{"compound": "CaO14Si4Ta2", "space_group": "Pmc2_1, No. 26", "method": "ML-r2SCAN meta-GGA", "elastic constant (C44) [GPa]": 48.6}
{"compound": "GdPd6As4", "space_group": "P-6m2", "method": "ML-r2SCAN meta-GGA", "reflectance (dip in reflectance) [%]": 40.2}